Estimated by a model fitted to DFT

Compound, Method, Work of separation [J/m²]
ThN(100) covered by TiAlN2(110) [rock salt (100)], surrogate r2SCAN+rVV10, 1.32